Properties predicted by machine learning for real and hypothetical materials (not calculations):

Within ML-r²SCAN, CaF2Ga4 (No. 62) is found to have a cohesive energy with SOC of 3.65 eV per atom.
TiPtZn (Cmcm) was studied in ML-r²SCAN, where its cohesive energy with SOC equals 4.54 eV per atom.
F7IrNa (No. 62) was studied in ML-r²SCAN, where its cohesive energy with SOC equals 3.52 eV per atom.
Within ML-r²SCAN, Ba9Mn2Ni (No. 123) is found to have a cohesive energy with SOC of 2.38 eV per atom.
Within ML-r²SCAN, Fe2MgTi3 (No. 63) is found to have a cohesive energy with SOC of 4.22 eV per atom.
Within ML-r²SCAN, As2F10ORb2 (No. 14) is found to have a cohesive energy with SOC of 3.80 eV per atom.
GeNSc3 (No. 221) was studied in ML-r²SCAN, where its cohesive energy with SOC equals 5.42 eV per atom.
Zr4RhZn3 (P4/mmm) was studied in ML-r²SCAN, where its cohesive energy with SOC equals 4.45 eV per atom.
Pd3Pt3Rh2 (No. 47) was studied in ML-r²SCAN, where its cohesive energy with SOC equals 4.77 eV per atom.
Bi2InTi5 (No. 140) was studied in ML-r²SCAN, where its cohesive energy with SOC equals 3.90 eV per atom.
As2PbPd7Sr2 (No. 139) was studied in ML-r²SCAN, where its cohesive energy with SOC equals 4.00 eV per atom.
AgNbO3 (P4mm) was studied in ML-r²SCAN, where its cohesive energy with SOC equals 5.57 eV per atom.
Within ML-r²SCAN, GaLaO8V2 (No. 164) is found to have a cohesive energy with SOC of 5.96 eV per atom.
Within ML-r²SCAN, Cs3CuSn4 (No. 59) is found to have a cohesive energy with SOC of 2.55 eV per atom.
CaHO2Sb (No. 11) was studied in ML-r²SCAN+rVV10, where its cohesive energy with SOC equals 4.40 eV per atom.
Ba2Bi3Li5Pd6Sn (No. 47) was studied in ML-r²SCAN+rVV10, where its cohesive energy with SOC equals 3.47 eV per atom.
Within ML-r²SCAN+rVV10, Ta2Sn9Sb3Se22 (P63mc) is found to have a cohesive energy with SOC of 3.54 eV per atom.
ordered Ba0.25Sr0.75S (No. 199) was studied in ML-r²SCAN+rVV10, where its cohesive energy with SOC equals 4.96 eV per atom.
Within ML-r²SCAN, AgLa3Mg2Pd2Sb (No. 82) is found to have a cohesive energy with SOC of 3.92 eV per atom.
Within ML-r²SCAN, Ba2MgAu6P (R-3m) is found to have a cohesive energy with SOC of 3.70 eV per atom.
Al4Be2Co (No. 63) was studied in ML-r²SCAN, where its cohesive energy with SOC equals 3.88 eV per atom.
Within ML-r²SCAN, SrCaPa2Sb4 (P1) is found to have a cohesive energy with SOC of 4.10 eV per atom.
Within ML-r²SCAN, Zn3In3RhAu2 (P-1) is found to have a cohesive energy with SOC of 2.84 eV per atom.
Within ML-r²SCAN, AlAuGaPd (No. 186) is found to have a cohesive energy with SOC of 4.06 eV per atom.
AuNi3Sc3Sn2 (No. 189) was studied in ML-r²SCAN, where its cohesive energy with SOC equals 4.49 eV per atom.
Within ML-r²SCAN, KPt3AlO8 (Cm) is found to have a cohesive energy with SOC of 4.64 eV per atom.
Within ML-r²SCAN, CuHf2La2 (No. 63) is found to have a cohesive energy with SOC of 4.67 eV per atom.
Within ML-r²SCAN+rVV10, Bi2Na2Pb (No. 12) is found to have a cohesive energy with SOC of 2.00 eV per atom.
Within ML-r²SCAN, GaSn2 (No. 70) is found to have a cohesive energy with SOC of 2.75 eV per atom.
AuGaIn8Pd2 (No. 221) was studied in ML-r²SCAN, where its cohesive energy with SOC equals 2.99 eV per atom.
Within ML-r²SCAN, CIrTa2 (No. 119) is found to have a cohesive energy with SOC of 7.65 eV per atom.
Within ML-r²SCAN, O4PbZr (No. 88) is found to have a cohesive energy with SOC of 5.41 eV per atom.